Predictions of a model fitted to DFT for known or invented materials (not simulated directly).

[ML-r2SCAN with HSE06 band edges] Al2Cu2TeS3 (C2), vanadium replacing Cu (remark: further charges may be stable): ε(0/1-) − Ev = 2.13 eV
[ML-r²SCAN] Ag3LaSe3(0001) surface (R-3): VBM depth below vacuum = 5.60 eV
[ML-r2SCAN+rVV10 with HSE06 band edges] tetragonal Ba2HfS4(001)/orthorhombic SrZnF4(010) heterointerface: valence band discontinuity ΔEv (positive if higher in Ba2HfS4) = 4.20 eV
[ML-HSE] Zr2Lu2O7 (C2/m): high-frequency dielectric constant = 3.31
[ML-r2SCAN+rVV10 with HSE06 band edges] monolayer SnO on Au(110) (remark: this method failed a lab check): barrier height ΦBn = 1.60 eV
[an ML model of a dielectric-dependent hybrid + spin-orbit coupling] interface of LaLuO3 with Ba0.5Sr0.5Hf0.25Ti0.75O3 on a (001) Ba0.5Pb0.5Hf0.75Sn0.25O3 substrate (remark: this method failed a lab check): conduction band discontinuity ΔEc (positive if higher in Ba0.5Sr0.5Hf0.25Ti0.75O3) = -3.39 eV
[ML-r2SCAN with HSE06's shift] amorphous Ge4Se33Te63 (remark: a learned potential made the glass; this method failed a lab check): estimated Tauc gap = 0.63 eV
[ML-BEEF-vdW, on RPBE's structures] Ga9OsMn30(211) surface (I4/m): BEEF-vdW nitrogen adsorption energy E_ads = -1.38 eV
[ML-r²SCAN] Y4Ni3O9 (R32): estimated bandgap = 1.98 eV
[ML-HSE06 + spin-orbit coupling] interface of In0.9375Ga0.0625As0.9375Sb0.0625 with GaPSb (Sb content 81.25%) on a (001) InAs substrate (remark: this method failed a lab check): valence band discontinuity ΔEv (positive if higher in In0.9375Ga0.0625As0.9375Sb0.0625) = -0.45 eV
[ML-r²SCAN] crystalline PdTc gate electrode on a-Al2O3, interfacial oxygen 4.5 nm⁻² (remark: a learned potential made the glass): unrelaxed W_sep = 1.88 J/m²
[ML-r²SCAN] K2Zn2TeO6 (C2221): shear elastic modulus = 30.1 GPa
[ML-r2SCAN with HSE06's shift] amorphous Ta71Sn12Hf11Pb6 oxide (remark: a learned potential made the glass; this method failed a lab check): estimated Tauc gap = 4.51 eV
[ML-r²SCAN] Pt3Ru6In3Sc8La4 (Pm): shear elastic modulus = 30.1 GPa
[ML-r²SCAN] SnZnCu6 (I41/amd): bulk modulus = 136 GPa
[ML-r²SCAN] Ge5As86Se9 glass (at.%) (remark: a learned potential made the glass): zero-frequency dielectric constant = 15.7
[ML-r2SCAN+rVV10] bilayer TiTeSe4 (remark: this method failed a lab check): work of separation = 0.293 J/m²
[ML-HSE] Ca2K3CsC4O12 (C2): estimated bandgap = 6.24 eV
[ML-r2SCAN+U] YPdF6 (P-1): bulk modulus = 18.7 GPa
[ML-HSE06 + spin-orbit coupling] interface of In0.5Ga0.5As0.0625Sb0.9375 with In0.8125Al0.1875As0.875Sb0.125 on a (110) GaSb substrate (remark: this method failed a lab check): valence band discontinuity ΔEv (positive if higher in In0.5Ga0.5As0.0625Sb0.9375) = 0.71 eV
[ML-r2SCAN+U] KCdAsO4·H2O (Pmn21): mh = 5.6 m_0
[ML-r2SCAN+rVV10] BL BiSiS3 (remark: this method failed a lab check): work of separation = 0.247 J/m²
[an ML model of the study of a defect (r2SCAN+rVV10, against HSE06's band edges, with one trapped carrier's self-interaction removed)] LaSrCOCl4 (P-1), S_Cl (remark: further charges may be stable): defect formation energy (DFE) with EF at the center of the band gap, under defect-favoring growth conditions = 1.19 eV
[ML-r2SCAN+rVV10] amorphous Ti18S71Se11 (remark: a learned potential made the glass): Young's modulus of elasticity = 19.8 GPa